| Compound | Method | Remark | DC dielectric constant |
|---|---|---|---|
| a-Te0.39Ge0.31Sn0.16As0.14 | ML-r²SCAN | a learned potential made the glass | 35 |